Approximate values from a learned model (not simulated directly)

ML-HSE06 + SOC run on InGaAs (In content 81.25%)/AlAsP (P content 18.75%) heterostructure, pseudomorphic on GaAs(001) (remark: this method failed a lab check) finished: conduction band offset of AlAs0.8125P0.1875 with respect to In0.8125Ga0.1875As = 0.61 eV
ML-r²SCAN+rVV10 with HSE06 band edges run on WMoSe4 (tungsten molybdenum selenide) (No. 187), Ni replacing W (remark: further charges may be stable) finished: transition level ε(+/0) measured from the VBM = 0.21 eV
ML-r²SCAN run on Mn2ZnC (manganese zinc carbide) (No. 166), (0001) slab finished: WF = 4.55 eV
an ML model of a dielectric-dependent hybrid + SOC run on Ba0.5Sr0.5Ti0.5Ge0.5O3/LaAlO3 heterostructure, pseudomorphic on SrTiO3(001) (remark: this method failed a lab check) finished: valence band offset of Ba0.5Sr0.5Ti0.5Ge0.5O3 with respect to LaAlO3 = 0.05 eV